Estimates, from a fitted model

Columns: ML-estimated ionization potential [electronvolts]; ML-estimated formation enthalpy [eV/atom]; ML-estimated band gap [eV]; ML-estimated highest phonon frequency [cm⁻¹]; ML-estimated thermal conductivity [W m⁻¹ K⁻¹]
Li3BSb2, 4.41, -0.34, 1.29, 756, 3.9
Sn<sub>3</sub>P<sub>4</sub> (Fd-3m, #227), 5.25, -0.14, 0.84, 347, 5.0
CH6NGeCl3, 7.31, -0.51, 4.28, 2828, 1.0
CH6NPdBr3, 6.08, -0.40, 2.15, 2996, 1.3
AlTeS<sub>2</sub>N<sub>2</sub>Cl<sub>5</sub>, 7.17, -0.51, 2.87, 1156, 1.2
Ni<sub>0.95</sub>Mn<sub>0.05</sub>PS<sub>3</sub>, 6.29, -0.46, 1.63, 599, 6.0
Zn<sub>0.9</sub>Sn<sub>1.1</sub>N<sub>2</sub>, 5.90, -0.13, 1.33, 679, 28
Ba<sub>2</sub>NCl, 3.25, -1.6, 2.01, 347, 1.3
SnMgAs<sub>2</sub>, 5.50, -0.37, 1.11, 300, 5.6
CaMg2N1.98As0.02 (P-3m1), 3.53, -1.0, 3.13, 518, 9
In<sub>2</sub>H<sub>4</sub>AuSe<sub>2</sub>N<sub>3</sub> (C2/c, #15), 5.92, -0.19, 1.98, 2322, 1.9
Hg3O4, 6.73, -0.31, 1.96, 702, 1.9
BaAgFSe, 4.82, -2.2, 2.49, 253, 1.2
Ge<sub>4</sub>Bi<sub>6</sub>C<sub>2</sub>O<sub>21</sub>, 7.25, -1.6, 3.45, 1229, 1.2
ZnSrSeF, 5.26, -2.4, 2.76, 310, 1.9
BiAg<sub>3</sub>S<sub>3</sub>, 5.38, -0.21, 1.57, 306, 0.28
GeH<sub>6</sub>CNF<sub>3</sub>, 8.17, -1.0, 6.14, 2823, 1.2
CaBaSeCl, 4.31, -2.4, 2.62, 209, 13
BaSeBF, 4.67, -2.3, 2.86, 921, 2.9
Rb<sub>3</sub>I<sub>5</sub>Cl<sub>6</sub>, 6.73, -1.1, 2.24, 259, 0.49
Rb3YCl6, 7.24, -2.4, 6.67, 271, 1.0
ZrS<sub>1.02</sub>Te<sub>0.98</sub>, 5.70, -1.4, 0.69, 320, 3.5
Cs3Na11SnSb3P3, 2.48, -0.50, 0.88, 275, 0.71
GaKAs<sub>4</sub>S<sub>12</sub>, 6.29, -0.36, 2.39, 467, 1.5
PdCl<sub>4</sub>, 7.50, -0.41, 1.42, 427, 3.3
Eu3Fe6Si2Cl32, 7.46, -1.5, 2.42, 504, 1.0
C<sub>0.97</sub>Se<sub>0.03</sub>, 4.85, 0.06, 2.36, 1617, 140
AsPtO3, 6.63, -1.0, 2.46, 774, 11
SnBr<sub>1.96</sub>I<sub>0.04</sub>, 6.38, -0.9, 3.28, 178, 0.67
In0.98Mn0.02Sb, 4.78, -0.14, 0.26, 186, 9
VTl<sub>3</sub>PrNaSe<sub>6</sub>, 5.11, -0.9, 1.08, 298, 0.34